# Values estimated by a neural network (not first-principles results)

With ML-r2SCAN, we obtain for Cd2Ba3O5 (No. 71) a predicted V(dE_g/dV) of -1.3 eV.
With ML-r2SCAN, we obtain for Ti5Sn3O (No. 193) an energy width ΔE of the hyperbolic window of 0.00 eV.